Predictions of a model fitted to DFT for possibly hypothetical materials (not calculations):

[ML-r2SCAN] Mg6Sc4CoNi6As (I4/mmm): theoretical density = 4.8 g/cm^3
[ML-r2SCAN] Hf5ZnGa4Ag8 (I-43m): modulus of hydrostatic compression = 119 GPa
[ML-r2SCAN] B₆LaPr₃Rh₉ (P6/mmm): Debye temperature θ_D = 418 K
[ML-HSE06+D3] IPrSe (Pmmn): volume per atom = 37 Å^3/atom
[ML-r²SCAN and HSE06] Bi₅Gd₃O₁₂ (I4̄3m): position of the strongest infrared absorption band = 371 cm⁻¹
[ML-r2SCAN] C₂RhS₃Y₆ (C2/m): ε_2 at 1 eV excluding the intraband (Drude) term = 8
[ML-r2SCAN] Au₂₆Mg₆Mn₂Sr (P4mm): ρ_0λ along the best axis = 14 ×10⁻¹⁶ Ω m²
[ML-r2SCAN] Al₄B₅Ta (P4/mmm): ε_2 at 1.25 eV excluding the intraband (Drude) term = 29
[ML-r2SCAN] ScRhRuIn (F-43m): ħω of the lowest plasmon = 13 eV
[ML-r2SCAN] Hf2AuZr (P4/mmm): plasmonic FOM (−Re ε/Im ε) at 633 nm = 0.3
[ML-r²SCAN+U+rVV10] Ba₂O₁₃Ti₆ (C2/m): estimated E_g^dir = 0.8 eV
[ML-r²SCAN shifted to the HSE06 gap] YI3 (P63/m): direct absorption onset at α = 10 μm⁻¹ = 4.0 eV